# Machine-learning estimates for known or invented materials (not first-principles results)

BaAc2NbAl4 (Cmcm) by ML-r2SCAN -> reflectance (650 nm) 54.6 %
Y9CN5F6 (Cm) by ML-r2SCAN -> reflectance (650 nm) 13.6 %
Ac3Sc18Al8Cu6Rh (P31m) by ML-r2SCAN -> reflectance (650 nm) 55.1 %
La2ZnSb (P4/mmm) by ML-r²SCAN+rVV10 -> reflectance (650 nm) 46.6 %
SrPtAs (P63/mmc) by ML-r2SCAN -> reflectance (650 nm) 54.1 %
Mn3PtAl3Si2 (P-62m) by ML-r2SCAN -> reflectance (650 nm) 53.3 %
LaBi6GaAs3 (P-6m2) by ML-r2SCAN -> reflectance (650 nm) 62.9 %
Sr2Ti2Be6Sn4RhAu3 (P4mm) by ML-r2SCAN -> reflectance (650 nm) 49.4 %
Sr2FeLi3 (P63/mmc) by ML-r2SCAN -> reflectance (650 nm) 63.8 %
Ba11CaGe8Ir4Pd4 (P321) by ML-r2SCAN -> reflectance (650 nm) 44.3 %
Sc3In (P4/mmm) by ML-r2SCAN -> reflectance (650 nm) 56.7 %
NbAl3In3W13C8 (P-6m2) by ML-r2SCAN -> reflectance (650 nm) 50.7 %
SrCr2Al (I4/mmm) by ML-r2SCAN -> reflectance (650 nm) 47.0 %
Sr3Ni2Si3 (Cmcm) by ML-r2SCAN -> reflectance (650 nm) 47.1 %
Sc6IrTe2 (P-62m) by ML-r2SCAN -> reflectance (650 nm) 53.2 %
Si3PdAl4 (P4/mmm) by ML-r2SCAN -> reflectance (650 nm) 59.0 %
Sr3ZrSc4Ga6 (P63/mmc) by ML-r2SCAN -> reflectance (650 nm) 53.4 %
ScCoSn (Pnma) by ML-r2SCAN -> reflectance (650 nm) 48.7 %
CaIn3Ge4 (P21/m) by ML-r2SCAN -> reflectance (650 nm) 58.4 %
HfPt2InGe (P4/nmm) by ML-r2SCAN -> reflectance (650 nm) 48.5 %
TbPdPb (P63mc) by ML-r2SCAN -> reflectance (650 nm) 50.8 %
Ca2Cu6As5 (I4/mmm) by ML-r2SCAN -> reflectance (650 nm) 44.8 %
TiNb2Al (Ama2) by ML-r2SCAN -> reflectance (650 nm) 60.3 %
Sc2MnIr5B2 (P4/mbm) by ML-r2SCAN -> reflectance (650 nm) 52.4 %